Estimates for ideal, clean interfaces

1. TiB(101) (Pnma)/Co₂FeAl(110) (Fm-3m) interface: surrogate r2SCAN+rVV10 work of separation 4.04 J/m²
2. LaPd₃(110) (Pm-3m)/BiInO₃(010) (Pna2₁) interface: surrogate r2SCAN+rVV10 (remark: this method failed a lab check: work of separation) work of separation 2.26 J/m²
3. NaBr(100) (Fm-3m)/CdSe(110) (F-43m) interface: surrogate r2SCAN+rVV10 work of separation 0.33 J/m²
4. I41md NbP(001) on P-3m1 TiTe2(0001): surrogate r2SCAN+rVV10 work of separation 2.15 J/m²